Li2PuO3 (lithium plutonium oxide) (space group C2/m) by ML-r2SCAN -> hole mass 7 m_e
RaSb2 (radium antimonide) (space group P21/c) by ML-r2SCAN -> hole mass 0.7 m_e